Properties predicted by machine learning for materials that may not exist (not first-principles results):

With ML-r²SCAN+rVV10, we obtain for double-layer ZrV3 (remark: this method failed a lab check) a W_sep of 0.391 J m-2.
Calculations on double-layer VBr2 with ML-r²SCAN+rVV10 (remark: this method failed a lab check) yield a W_sep of 0.205 J m-2.
Calculations on double-layer MnAs2Se4 with ML-r²SCAN+rVV10 (remark: this method failed a lab check) yield a W_sep of 0.307 J m-2.
With ML-r²SCAN+rVV10, we obtain for double-layer MoCdSeO6 (remark: this method failed a lab check) a W_sep of 0.509 J m-2.
Calculations on double-layer MoNCl3 with ML-r²SCAN+rVV10 (remark: this method failed a lab check) yield a W_sep of 0.161 J m-2.
With ML-r²SCAN+rVV10, we obtain for bilayer TiVSe4 (remark: this method failed a lab check) a W_sep of 0.349 J m-2.
With ML-r²SCAN+rVV10, we obtain for double-layer SbBr3 (remark: this method failed a lab check) a W_sep of 0.188 J m-2.
Calculations on bilayer FeTaS4 with ML-r²SCAN+rVV10 (remark: this method failed a lab check) yield a W_sep of 0.336 J m-2.
Calculations on bilayer Zr5P2Pt4 with ML-r²SCAN+rVV10 (remark: this method failed a lab check) yield a W_sep of 0.414 J m-2.
With ML-r²SCAN+rVV10, we obtain for the Bi bilayer (remark: this method failed a lab check) a W_sep of 0.374 J m-2.
Calculations on double-layer IrNiS4 with ML-r²SCAN+rVV10 (remark: this method failed a lab check) yield a W_sep of 0.647 J m-2.
Calculations on double-layer Al2Si4O11 with ML-r²SCAN+rVV10 (remark: this method failed a lab check) yield a W_sep of 0.239 J m-2.